Estimates from a network trained on simulations for real and hypothetical materials (not simulated directly)

Be2 N12 Si7 Ti1 in Pm-3m; ML-r2SCAN; density of states effective mass of holes: 3.58 m_0
caesium tribromide in Pnma; ML-r²SCAN+rVV10; density of states effective mass of holes: 8.3 m_0